Estimates, from a fitted model

ML-estimated indentation hardness [GPa]:
LiAl(SnS3)2: 2.5
Cu2ZnSn0.7Ge0.3Se4: 2.6
NaGe3B4Ru10Au: 11
Ge3Fe5O11 (P3, no. 143): 6.5
Al0.97Re0.03: 2.7
CsSmSe2: 1.6
Gd2.9Y0.1AlN0.905O0.1: 6.0
V0.01Nb0.99N0.98: 19